Estimates, from a fitted model

# ML-estimated high-frequency dielectric constant; ML-estimated thermal conductivity [W/(cm K)]; ML-estimated melting temperature [K]; ML-estimated atomic volume [Å³ per atom]; ML-estimated polycrystalline bulk modulus [gigapascals]
Zn0.06Cd0.94O is 5.2 0.051 1521 12.95 146
Ga0.59Al0.41P is 8.3 0.284 1804 20.4 88
cubic SrTe0.15S0.85 [Fm-3m, no. 225] is 4.47 0.0447 2340 28.6 51
SO (sulphur monoxide) is 3.18 0.0433 289 19.49 9.1
CuSeO4 (copper(II) selenate) is 3.62 0.0310 854 12.29 54
BaCr2S4 is 7.1 0.0180 1684 20.7 67
Cd3As1.2P0.8 is 15.2 0.0165 1034 24.3 59
CuF (cuprous fluoride) is 3.43 0.0226 867 13.38 62
trigonal BaBe2P2 [P-3m1, no. 164] is 8.8 0.0453 1895 18.50 66
Rb3Yb2Cl9 is 2.58 0.0107 992 30.2 19.3
LaIn0.555N1.295 is 9.3 0.0327 1667 17.90 100
Pb0.24Sn0.76Se is 25.2 0.0085 1102 27.4 43.9
NaTlSe2 is 7.4 0.0069 837 26.2 25.1
SrMg2P2 is 6.9 0.069 1838 23.2 55
V4Ge5O20 is 4.00 0.053 1141 12.59 57
Pt(ClO3)2 is 3.70 0.0423 447 15.05 22.1
EuI3 (europium triiodide) is 5.5 0.0095 841 39.8 17.0
TeO is 7.5 0.0432 919 18.92 33.5
Ce3P3IrO14 is 3.41 0.0284 1752 12.98 111
Nb2NiS5 is 22.7 0.0385 1394 18.30 65
Ta0.94Nb0.06Cl5 is 3.79 0.0099 490 26.7 10.6
BaCl0.06F1.94 is 2.18 0.0440 1562 19.80 56
MgGa3Be2N5 is 4.79 0.094 1822 9.94 180
MnYb2NiO5 is 4.95 0.0367 1867 11.44 149